Estimated by a model fitted to DFT

theta-Al2O3, nearest-neighbour pair of Te at a site normally held by O and Ag at a site normally held by Al by ML-predicted HSE06 → binding energy in the neutral charge state 3.14 eV
baddeleyite-type HfO2, complex of Ba replacing a Hf atom and Fe replacing a Hf atom by estimated HSE06 → binding energy (attraction positive) for Ba_Hf(-2) + Fe_Hf(-1) → Ba_Hf–Fe_Hf(-3) 0.07 eV